Within ML-r2SCAN meta-GGA, tetragonal Sr7Li7GaP7Pt14 in I-4m2 is found to have a reflectivity at 450 nm of 41.0 %.
tetragonal N5Zn4Ga in P4/mmm was studied in ML-r2SCAN meta-GGA, where its reflectivity at 450 nm equals 19.8 %.
monoclinic Pd16PbSi15 in Cm was studied in ML-r2SCAN meta-GGA, where its reflectivity at 450 nm equals 50.5 %.
Within ML-r2SCAN meta-GGA, In2Ca5 in Immm is found to have a reflectivity at 450 nm of 53.9 %.
Within ML-r2SCAN meta-GGA, BaAl2Si5Au4 in Fm-3m is found to have a reflectivity at 450 nm of 50.2 %.
Within ML-r2SCAN meta-GGA, tetragonal IrPtGa2 in P4/mmm is found to have a reflectivity at 450 nm of 46.9 %.
Within ML-r2SCAN meta-GGA, orthorhombic Sr2PtZn16 in Aea2 is found to have a reflectivity at 450 nm of 66.9 %.
Within ML-r2SCAN meta-GGA, Pd4Cr2Au3 in C2/m is found to have a reflectivity at 450 nm of 55.2 %.
Within ML-r2SCAN meta-GGA, monoclinic Pd5NiGe in C2/c is found to have a reflectivity at 450 nm of 56.4 %.
trigonal Al21Zn3Cu8Pd32 in P-3 was studied in ML-r2SCAN meta-GGA, where its reflectivity at 450 nm equals 44.6 %.
Zr8Zn2C3N3 in P-3m1 was studied in ML-r2SCAN meta-GGA, where its reflectivity at 450 nm equals 45.6 %.
Within ML-r2SCAN meta-GGA, rhombohedral Ba6AgN in R-3 is found to have a reflectivity at 450 nm of 35.5 %.
tetragonal Y3Rh2Sn in P4/mmm was studied in ML-r2SCAN meta-GGA, where its reflectivity at 450 nm equals 45.7 %.
Sr3Ca6Cu5Ir in P4/mmm was studied in ML-r2SCAN meta-GGA, where its reflectivity at 450 nm equals 49.4 %.
La24Y8IrRu7 in P4332 was studied in ML-r2SCAN meta-GGA, where its reflectivity at 450 nm equals 54.4 %.
Within ML-r2SCAN meta-GGA, tetragonal Ba2P3 in P-4m2 is found to have a reflectivity at 450 nm of 26.8 %.